Every entry in this file is a machine-learned estimate of what the listed functional would return, not a calculated or measured result. Some random noise has been added.

What does ML-HSE06 give for the pair binding energy (energy of the isolated neutral defects minus that of the neutral pair) of SrTiO3 (I4/mcm) with the Nb_i defect sitting right next to the Sb-on-O substitution? 3.3 eV.
In this work, the neutral binding energy (referenced to the two isolated neutral defects, positive if pairing is favoured) for the nearest-neighbour pair of F at a site normally held by As and an interstitial Ag atom in InGaAs2 at the ML-HSE06 level is 1.46 eV.
Within the ML-HSE06 approximation, the binding energy for a defect pair in monolayer MoSe2 with an adsorbed Na atom next to substitutional As on the Mo site (remark: all defects neutral) takes the value 1.95 eV.
Using ML-HSE06, we find that the neutral complex binding energy for monolayer MoTe2 in which a vacancy left by a missing Mo atom has captured an extra Fe atom on the monolayer is 2.1 eV.
The table lists the ML-HSE06 pair stabilization energy (energy saved by combining two neutral defects into a neutral complex) for the V_S defect in zinc-blende ZnS after capturing an interstitial W atom as 2.9 eV.
